{"compound": "chalcopyrite CuInTe2(110) with a cubic LuPd(111) overlayer, fit 2", "method": "ML-r2SCAN+rVV10", "remark": "this method failed a lab check", "work of separation [J/m²]": 1.9}
{"compound": "cubic Mg2Sn(111) with a tetragonal Cr5B3(112) overlayer", "method": "ML-r2SCAN+rVV10", "remark": "this method failed a lab check", "work of separation [J/m²]": 2.6}
{"compound": "SnSe(100) (Pnma) with an orthorhombic Si2N2O(110) overlayer", "method": "ML-r2SCAN+rVV10", "remark": "this method failed a lab check", "work of separation [J/m²]": 0.9}
{"compound": "hexagonal Si3N4(0001) with a rhombohedral HgIn(11-20) overlayer", "method": "ML-r2SCAN+rVV10", "remark": "this method failed a lab check", "work of separation [J/m²]": 1.7}
{"compound": "anti-K2NiF4-type Ca4P2O(001) with a TaN(11-20) (P-62m) overlayer", "method": "ML-r2SCAN+rVV10", "remark": "this method failed a lab check", "work of separation [J/m²]": 1.2}
{"compound": "SnSe(100) (Pnma) with a D8m W5Si3(101) overlayer", "method": "ML-r2SCAN+rVV10", "remark": "this method failed a lab check", "work of separation [J/m²]": 1.7}
{"compound": "tetragonal BaSe3(100) with an orthorhombic Y3Ge4(001) overlayer", "method": "ML-r2SCAN+rVV10", "remark": "this method failed a lab check", "work of separation [J/m²]": 1.9}
{"compound": "face-centered cubic Au(111) with a tetragonal TaMoN(001) overlayer", "method": "ML-r2SCAN+rVV10", "remark": "this method failed a lab check", "work of separation [J/m²]": 1.9}
{"compound": "cubic Ge(100) with a monoclinic BiS2(10-1) overlayer", "method": "ML-r2SCAN+rVV10", "remark": "this method failed a lab check", "work of separation [J/m²]": 1.4}
{"compound": "rhombohedral Ca2Pt3O8(0001) with a hexagonal LiO(11-20) overlayer", "method": "ML-r2SCAN+rVV10", "remark": "this method failed a lab check", "work of separation [J/m²]": 1.3}
{"compound": "Im-3m Li(110) on F-43m AlP(110)", "method": "ML-r2SCAN+rVV10", "remark": "this method failed a lab check", "work of separation [J/m²]": 1.6}
{"compound": "cubic Mo3Ga(111) with an orthorhombic LaRh(010) overlayer", "method": "ML-r2SCAN+rVV10", "remark": "this method failed a lab check", "work of separation [J/m²]": 3.1}
{"compound": "orthorhombic Ag2SiO3(001) with a monoclinic Cu2GeSe3(010) overlayer", "method": "ML-r2SCAN+rVV10", "remark": "this method failed a lab check", "work of separation [J/m²]": 1.2}
{"compound": "NaCl-type LiI(100) with a hexagonal SrAg5(10-10) overlayer", "method": "ML-r2SCAN+rVV10", "remark": "this method failed a lab check", "work of separation [J/m²]": 0.5}
{"compound": "P63mc InN(11-20) on Fm-3m LiF(100)", "method": "ML-r2SCAN+rVV10", "remark": "this method failed a lab check", "work of separation [J/m²]": 0.5}
{"compound": "orthorhombic LaGaO3(110) with a cubic AlP(110) overlayer", "method": "ML-r2SCAN+rVV10", "remark": "this method failed a lab check", "work of separation [J/m²]": 1.8}
{"compound": "Cmcm LaRh(010) on Pm-3m NdZn(100)", "method": "ML-r2SCAN+rVV10", "remark": "this method failed a lab check", "work of separation [J/m²]": 2.0}
{"compound": "monoclinic Cu2SnS3(010) with a NaCl-type LiI(110) overlayer", "method": "ML-r2SCAN+rVV10", "remark": "this method failed a lab check", "work of separation [J/m²]": 0.5}
{"compound": "orthorhombic SrZrO3(010) with a monoclinic CuNbO3(110) overlayer", "method": "ML-r2SCAN+rVV10", "remark": "this method failed a lab check", "work of separation [J/m²]": 1.5}
{"compound": "orthorhombic Bi2MoO6(100) with a hexagonal CuS(0001) overlayer", "method": "ML-r2SCAN+rVV10", "remark": "this method failed a lab check", "work of separation [J/m²]": 0.8}
{"compound": "hexagonal Tm2O3(0001) with a tetragonal Zr3Te(110) overlayer", "method": "ML-r2SCAN+rVV10", "remark": "this method failed a lab check", "work of separation [J/m²]": 1.9}
{"compound": "cubic BaS(100) with a monoclinic CaGa4O7(100) overlayer, fit 2", "method": "ML-r2SCAN+rVV10", "remark": "this method failed a lab check", "work of separation [J/m²]": 1.3}
{"compound": "rhombohedral Ti5Al2C3(0001) with a hexagonal PrBr3(10-10) overlayer, fit 2", "method": "ML-r2SCAN+rVV10", "remark": "this method failed a lab check", "work of separation [J/m²]": 1.5}
{"compound": "cubic ZrN(100) with a tetragonal HfSiS(001) overlayer", "method": "ML-r2SCAN+rVV10", "remark": "this method failed a lab check", "work of separation [J/m²]": 1.3}